Approximate values: calculated results with some random noise added.

The short answer is that the approximate DFT-r2SCAN relative solute energy in bulk Si0.5Ge0.5 (solute in bulk Si taken as zero) for H as an interstitial at the interface of Si0.5Ge0.5 on Si(001) (1.69×10¹⁴ per cm²) (remark: the alloy is an ordered stand-in) is 0.01 eV.
The value we adopt for the approximate DFT-HSE06 relative solute energy in bulk Si0.5Ge0.5 (solute in bulk Si taken as zero) of the Si0.5Ge0.5/Si(110) interface containing H interstitials (1.19×10¹⁴ cm⁻²) (remark: the alloy is an ordered stand-in) is 0.0 eV.
Property: CBO (top layer relative to the bottom layer); system: a vertical InOBr/Mo0.5W0.5S2 heterostructure of monolayers; approximate r²SCAN+rVV10 with HSE06 band edges value: 0.0 eV.
The approximate DFT-r2SCAN migration barrier for 3D diffusion for vacancy-assisted diffusion of substitutional Zr on Ga sites in GaAs (2- charge state) is 2.43 eV.
Approximate r²SCAN+rVV10 with HSE06 band edges puts the p-type Schottky barrier height for MnS (100) contacted by TiSi2 (010) (Cmcm) (remark: this method failed a lab check: a barrier's change between two metals on one substrate) at about 0.83 eV.
If you need the E_b (positive if bound) for neutral pair from neutral constituents for a defect pair of an O vacancy and O-site F (V_{O}–F_{O}) in alpha-SnO (P4/nmm), approximate DFT-HSE06 gives -0.24 eV.
Applied to vacancy-assisted diffusion of substitutional Nb on Ni sites in Ni, approximate DFT-r2SCAN gives the activation energy of the diffusion coefficient as 2.04 eV.
According to approximate DFT-r2SCAN, the bulk-to-interface segregation energy ΔE_seg (Si0.5Ge0.5 bulk reference) for selenium substituted for germanium or silicon at the interface of Si0.5Ge0.5 grown on Si(001) (1.69×10¹⁴ cm⁻²) (remark: the alloy is an ordered stand-in) equals -0.07 eV.
